a-TiO₂–Nb₂O₅–Ta₂O₅ (81 mol% TiO₂, 10.7 mol% Nb₂O₅, 8.3 mol% Ta₂O₅)
functional: ML-r2SCAN
remark: a learned potential made the glass
static dielectric constant: 28.4

amorphous B26C42N16H16 at 3.148 g/cm³
functional: ML-r2SCAN
remark: a learned potential made the glass
static dielectric constant: 9.4

a-Nb₂O₅–Y₂O₃–Ta₂O₅ (37 mol% Nb₂O₅, 36 mol% Y₂O₃, 27 mol% Ta₂O₅)
functional: ML-r2SCAN
remark: a learned potential made the glass
static dielectric constant: 20.4

a-Li₂O–Bi₂O₃–In₂O₃ (51 mol% Li₂O, 32 mol% Bi₂O₃, 17 mol% In₂O₃)
functional: ML-r2SCAN
remark: a learned potential made the glass
static dielectric constant: 16.7

a-ZrO₂–TiO₂–Bi₂O₃ (50.3 mol% ZrO₂, 38 mol% TiO₂, 11.7 mol% Bi₂O₃)
functional: ML-r2SCAN
remark: a learned potential made the glass
static dielectric constant: 26.4

a-SnO₂–MgO–In₂O₃ (64.5 mol% SnO₂, 28 mol% MgO, 7.5 mol% In₂O₃)
functional: ML-r2SCAN
remark: a learned potential made the glass
static dielectric constant: 14.1

a-ZrO₂-GeO₂ (molar ratio 85:15)
functional: ML-r2SCAN
remark: a learned potential made the glass
static dielectric constant: 21.0

a-Al₂O₃-La₂O₃ (molar ratio 91:9)
functional: ML-r2SCAN
remark: a learned potential made the glass
static dielectric constant: 10.1

amorphous Si44Se23Te33
functional: ML-r2SCAN
remark: a learned potential made the glass
static dielectric constant: 9.3

a-Ta₂O₅–Nb₂O₅–SiO₂–Al₂O₃ (68.2 mol% Ta₂O₅, 15.9 mol% Nb₂O₅, 13.1 mol% SiO₂, 2.8 mol% Al₂O₃)
functional: ML-r2SCAN
remark: a learned potential made the glass
static dielectric constant: 17.4

a-La₂O₃–Ga₂O₃–HfO₂ (66.7 mol% La₂O₃, 13.5 mol% Ga₂O₃, 19.8 mol% HfO₂)
functional: ML-r2SCAN
remark: a learned potential made the glass
static dielectric constant: 23.8

a-Si₀.₈₄B₀.₁₂In₀.₀₄O₀.₄₁N₁.₀₁
functional: ML-r2SCAN
remark: a learned potential made the glass
static dielectric constant: 7.44

a-Ta₂O₅–SiO₂ (39.9 mol% Ta₂O₅, 60.1 mol% SiO₂)
functional: ML-r2SCAN
remark: a learned potential made the glass
static dielectric constant: 10.0

a-La₂O₃-B₂O₃ (molar ratio 80:20)
functional: ML-r2SCAN
remark: a learned potential made the glass
static dielectric constant: 23.2

amorphous Y61B18Li12P9 oxide
functional: ML-r2SCAN
remark: a learned potential made the glass
static dielectric constant: 13.8

amorphous Ge39Sb19Se42
functional: ML-r2SCAN
remark: a learned potential made the glass
static dielectric constant: 23.7

a-ZrO₂–HfO₂–Ta₂O₅–GeO₂ (48 mol% ZrO₂, 34.3 mol% HfO₂, 14.3 mol% Ta₂O₅, 3.4 mol% GeO₂)
functional: ML-r2SCAN
remark: a learned potential made the glass
static dielectric constant: 20.5

amorphous In58Sn26Zr16 oxide
functional: ML-r2SCAN
remark: a learned potential made the glass
static dielectric constant: 16.9

a-SiO₂–Ga₂O₃–SrO (62.3 mol% SiO₂, 19.8 mol% Ga₂O₃, 18 mol% SrO)
functional: ML-r2SCAN
remark: a learned potential made the glass
static dielectric constant: 7.13

amorphous Al46Zr32Ga15Hf7 oxide
functional: ML-r2SCAN
remark: a learned potential made the glass
static dielectric constant: 14.4

a-In₂O₃–ZnO–HfO₂ (44.9 mol% In₂O₃, 37.7 mol% ZnO, 17.4 mol% HfO₂)
functional: ML-r2SCAN
remark: a learned potential made the glass
static dielectric constant: 16.4

a-Nb₂O₅–TiO₂ (44.9 mol% Nb₂O₅, 55.1 mol% TiO₂)
functional: ML-r2SCAN
remark: a learned potential made the glass
static dielectric constant: 27.1

a-ZrO₂–La₂O₃–Nb₂O₅–BaO (69 mol% ZrO₂, 10.7 mol% La₂O₃, 8.3 mol% Nb₂O₅, 11.9 mol% BaO)
functional: ML-r2SCAN
remark: a learned potential made the glass
static dielectric constant: 22.2

amorphous Si48Al33K19 oxide
functional: ML-r2SCAN
remark: a learned potential made the glass
static dielectric constant: 5.63

a-WO₃–BaO–SiO₂ (62 mol% WO₃, 23 mol% BaO, 15 mol% SiO₂)
functional: ML-r2SCAN
remark: a learned potential made the glass
static dielectric constant: 9.5

a-Ta₂O₅–TiO₂–GeO₂–Y₂O₃ (53.5 mol% Ta₂O₅, 23.6 mol% TiO₂, 18.9 mol% GeO₂, 3.9 mol% Y₂O₃)
functional: ML-r2SCAN
remark: a learned potential made the glass
static dielectric constant: 17.9

amorphous Sb55S13Te32
functional: ML-r2SCAN
remark: a learned potential made the glass
static dielectric constant: 41.8

amorphous Hf33Sn25Al22In20 oxide
functional: ML-r2SCAN
remark: a learned potential made the glass
static dielectric constant: 15.1

amorphous In58Sn25Ga10Si7 oxide
functional: ML-r2SCAN
remark: a learned potential made the glass
static dielectric constant: 14.6

a-Zn₂₂Nb₂₀Te₅₈ (at.%)
functional: ML-r2SCAN
remark: a learned potential made the glass
static dielectric constant: 19.6

amorphous Hf61Ti30Zr9 oxide
functional: ML-r2SCAN
remark: a learned potential made the glass
static dielectric constant: 22.1

a-B₂O₃–Al₂O₃–Y₂O₃ (44 mol% B₂O₃, 34 mol% Al₂O₃, 22 mol% Y₂O₃)
functional: ML-r2SCAN
remark: a learned potential made the glass
static dielectric constant: 8.5